Q: What does ML-r²SCAN+rVV10 give for Sn-terminated SrSnO3(010) (orthorhombic perovskite structure) covered by Bi(0001) (remark: this method failed a lab check)?
A: The contact angle is 13 degrees.

Task: estimate the ML-r²SCAN+rVV10 result for Ti-terminated Ti3AlC2(0001) (312 MAX structure) covered by Ti(0001) (remark: this method failed a lab check).
Answer: contact angle 36 degrees

Task: estimate the ML-r²SCAN+rVV10 result for WSi2(110) (molybdenum disilicide structure) covered by Al(111) (remark: this method failed a lab check).
Answer: contact angle 0 degrees

Q: What does ML-r²SCAN+rVV10 give for Sb(0001) on Y2Si2O7(110) (thortveitite structure) (remark: this method failed a lab check)?
A: The contact angle is 82 degrees.

Task: estimate the ML-r²SCAN+rVV10 result for IrSi(011) (MnP structure) covered by Al(001) (remark: this method failed a lab check).
Answer: contact angle 2 degrees

Q: What does ML-r²SCAN+rVV10 give for LiGaO2(010) (β-NaFeO2 structure) covered by Ce(001) (remark: this method failed a lab check)?
A: The contact angle is 60 degrees.

Task: estimate the ML-r²SCAN+rVV10 result for B-terminated AlB2(0001) (aluminium diboride structure) covered by Pt(111) (remark: this method failed a lab check).
Answer: contact angle 18 degrees

Q: What does ML-r²SCAN+rVV10 give for Al-terminated V2AlC(0001) (211 MAX structure) covered by Au(001) (remark: this method failed a lab check)?
A: The contact angle is 0 degrees.

Task: estimate the ML-r²SCAN+rVV10 result for CuAlO2(01−12) (delafossite structure) covered by Ni(001) (remark: this method failed a lab check).
Answer: contact angle 113 degrees

Task: estimate the ML-r²SCAN+rVV10 result for S-terminated Ti2SC(0001) (211 MAX structure) covered by Pt(111) (remark: this method failed a lab check).
Answer: contact angle 93 degrees

Q: What does ML-r²SCAN+rVV10 give for MgO(001) (rock salt structure) covered by Os(0001) (remark: this method failed a lab check)?
A: The contact angle is 140 degrees.

Q: What does ML-r²SCAN+rVV10 give for Pt(001) on Ta-ended TaN(0001) (tungsten carbide structure) (remark: this method failed a lab check)?
A: The contact angle is 0 degrees.

Task: estimate the ML-r²SCAN+rVV10 result for Cu(001) on HfSiO4(101) (zircon structure) (remark: this method failed a lab check).
Answer: contact angle 114 degrees

Q: What does ML-r²SCAN+rVV10 give for Sc-terminated ScB2(11−21) (aluminium diboride structure) covered by Li(110) (remark: this method failed a lab check)?
A: The contact angle is 1 degrees.

Task: estimate the ML-r²SCAN+rVV10 result for Mo2C(111) (ζ-Fe2N structure) covered by K(110) (remark: this method failed a lab check).
Answer: contact angle 0 degrees

Task: estimate the ML-r²SCAN+rVV10 result for Ir(111) on Ni2Si(100) (Co2Si structure) (remark: this method failed a lab check).
Answer: contact angle 64 degrees

Task: estimate the ML-r²SCAN+rVV10 result for W(110) on B2O3(01−11) (trigonal boria structure) (remark: this method failed a lab check).
Answer: contact angle 145 degrees

Task: estimate the ML-r²SCAN+rVV10 result for Li(110) on AlPO4(10−12) (berlinite structure) (remark: this method failed a lab check).
Answer: contact angle 31 degrees

Q: What does ML-r²SCAN+rVV10 give for Pt3Sn(111) on Hf-ended SrHfO3(101) (orthorhombic perovskite structure) (remark: this method failed a lab check)?
A: The contact angle is 101 degrees.

Q: What does ML-r²SCAN+rVV10 give for AgMg(110) on ZrO2(100) (polar orthorhombic hafnia structure) (remark: this method failed a lab check)?
A: The contact angle is 80 degrees.

Q: What does ML-r²SCAN+rVV10 give for Cu(111) on Y2Si2O7(110) (thortveitite structure) (remark: this method failed a lab check)?
A: The contact angle is 122 degrees.

Q: What does ML-r²SCAN+rVV10 give for Ni(111) on SiC(11−20) (4H structure) (remark: this method failed a lab check)?
A: The contact angle is 66 degrees.

Task: estimate the ML-r²SCAN+rVV10 result for V-terminated SrVO3(001) (cubic perovskite structure) covered by Ni(001) (remark: this method failed a lab check).
Answer: contact angle 104 degrees

Task: estimate the ML-r²SCAN+rVV10 result for HfC(110) (rock salt structure) covered by Ag(111) (remark: this method failed a lab check).
Answer: contact angle 3 degrees